Machine-learning estimates for real and hypothetical materials:

Q: What does ML-r2SCAN+rVV10 give for B$_{20}$H$_{24}$AtNO$_{3}$ in P1?
A: The formation energy is -0.3 eV/atom.

Q: What does ML-r²SCAN give for silicon germanium boron oxide glass (Ge/(Si+Ge+B) = 0.19, B/(Si+Ge+B) = 0.14) (remark: a learned potential made the glass)?
A: The static dielectric constant is 4.0.

Q: What does ML-HSE give for the O self-interstitial in SrHf(PO$_{4}$)$_{2}$ in P-1 (remark: further charges may be stable)?
A: The transition level above valence band (+1/0) is 1.7 eV.

Q: What does ML-r²SCAN give for LaHf$_{2}$Sc$_{2}$Co$_{2}$Te in P-6m2?
A: The resistivity at 300 K is 87 μΩ cm.

Q: What does ML-r2SCAN with HSE06 band edges give for a Si atom occupying a B lattice site in ZrScBP$_{2}$O$_{10}$ in P4bm (growth conditions giving the lowest defect formation energy) (remark: further charges may be stable)?
A: The formation energy with Fermi level in mid gap is 0.5 eV.

Task: estimate the ML-r2SCAN with HSE06 band edges result for AlN(000-1) with a LaH$_{2}$ overlayer (remark: this method failed a lab check).
Answer: electron barrier 2.7 eV

Task: estimate the ML-r²SCAN result for Y$_{4}$Tl$_{3}$Ge$_{6}$Ir$_{7}$Pt$_{9}$ in P-1.
Answer: bulk modulus 155 GPa

Task: estimate the ML-r²SCAN result for CdZnTe$_{2}$(110) with a Co$_{2}$Si overlayer.
Answer: interface energy 1.6 J/m²

Task: estimate the ML-r²SCAN result for a (011)-oriented BaZn$_{2}$In$_{6}$Si$_{2}$Sb$_{4}$As$_{8}$ surface in Pmm2 (from the bulk band edges).
Answer: ionization potential 4.5 eV

Q: What does ML-r²SCAN give for a neutral vacancy on the La sublattice in La$_{7}$Ag$_{3}$ in P6$_{3}$mc (La-rich growth conditions)?
A: The formation energy is 1.4 eV.

Task: estimate the ML-r2SCAN+U result for a (12-1)-oriented Sr$_{2}$MgWO$_{6}$ surface in P2$_{1}$/c (from the bulk band edges).
Answer: ionization potential 6.8 eV

Q: What does ML-r²SCAN give for Cs$_{2}$Zr(IO$_{3}$)$_{6}$ in R-3?
A: The hole mass is 5 m_e.